Estimated by a model fitted to DFT

## ferroelectric orthorhombic HfO2, W_Hf–Co_i complex
ML-estimated HSE06 results
remark: shallow levels aren't counted
(4+/3+) charge transition level above the VBM: 2.26 eV